{"formula": "Ag2GeSiTe4", "sg": "Pmn21", "xc": "ML-r2SCAN", "static dielectric constant κ": 16.2}
{"formula": "RbBa2IO6", "sg": "R-3", "xc": "ML-r2SCAN", "static dielectric constant κ": 13.3}
{"formula": "HfSn(BO3)2", "sg": "R-3", "xc": "ML-r2SCANh", "static dielectric constant κ": 29.7}
{"formula": "Ba4HfZr2MnS11", "sg": "Cmc21", "xc": "ML-r2SCAN+rVV10 and PBEsol+U", "static dielectric constant κ": 29.9}
{"formula": "B2HfO5", "sg": "Cmcm", "xc": "ML-HSEsol", "static dielectric constant κ": 8.3}
{"formula": "RbGaH4", "sg": "Pnma", "xc": "ML-r2SCAN", "static dielectric constant κ": 6.6}
{"formula": "LiHoW2O8", "sg": "P2/c", "xc": "ML-r2SCAN", "static dielectric constant κ": 15.5}
{"formula": "Tl3Y2NpTe6", "sg": "C2/m", "xc": "ML-r2SCAN+rVV10", "static dielectric constant κ": 21.1}
{"formula": "Ca3SiP4", "sg": "P21", "xc": "ML-r2SCAN", "static dielectric constant κ": 16.4}
{"formula": "CuTa2O6", "sg": "P-1", "xc": "ML-r2SCAN and HSE06", "static dielectric constant κ": 14.9}
{"formula": "Lu8O8S3Se", "sg": "P-6m2", "xc": "ML-r2SCAN", "static dielectric constant κ": 15.9}
{"formula": "FeOF", "sg": "C2/m", "xc": "ML-r2SCAN+U and HSE06", "static dielectric constant κ": 11.1}
{"formula": "Ca3Mn4FeSbO11", "sg": "Cmmm", "xc": "ML-r2SCAN+U and HSE06", "static dielectric constant κ": 17.2}
{"formula": "Cs2Ta4O11", "sg": "P32", "xc": "ML-r2SCAN", "static dielectric constant κ": 35.4}
{"formula": "NaNb3Te4O16", "sg": "P21/m", "xc": "ML-HSE06", "static dielectric constant κ": 32.7}
{"formula": "BiRh(BO3)2", "sg": "C2", "xc": "ML-r2SCAN", "static dielectric constant κ": 11.5}
{"formula": "Dy2ZnRuO6", "sg": "R-3", "xc": "ML-r2SCAN and HSE06", "static dielectric constant κ": 22.0}
{"formula": "MgBe2Se3", "sg": "Fdd2", "xc": "ML-r2SCAN and r2SCAN+rVV10", "static dielectric constant κ": 7.6}
{"formula": "Na5PuO6", "sg": "C2/m", "xc": "ML-r2SCAN and HSE06", "static dielectric constant κ": 10.4}
{"formula": "Ni3GeO5", "sg": "P-31m", "xc": "ML-PBEsol+U", "static dielectric constant κ": 11.0}
{"formula": "Ti5Mn3Ni5Bi2O20", "sg": "P42/nnm", "xc": "ML-r2SCAN+U and HSE06", "static dielectric constant κ": 26.3}
{"formula": "CsK2Al2GaSi9O24", "sg": "P312", "xc": "ML-r2SCAN", "static dielectric constant κ": 6.19}
{"formula": "NbAsO4", "sg": "Pc", "xc": "ML-r2SCANh", "static dielectric constant κ": 22.2}
{"formula": "FeP2O6", "sg": "P-1", "xc": "ML-r2SCAN+U and HSE06", "static dielectric constant κ": 5.79}